Q: What does ML-r2SCAN give for Ti4V5RhN7(011) surface (Pc, No. 7)?
A: The specific surface energy is 2.09 J/m2.

Task: estimate the ML-r2SCAN result for InW4O6(010) surface (P2/c, No. 13).
Answer: specific surface energy 0.44 J/m2

Task: estimate the ML-r2SCAN result for SrBa2O3(100) surface (C2/m, No. 12).
Answer: specific surface energy 0.42 J/m2

Task: estimate the ML-r2SCAN+rVV10 result for the (001) surface of BiSBr (Pnma).
Answer: specific surface energy 0.20 J/m2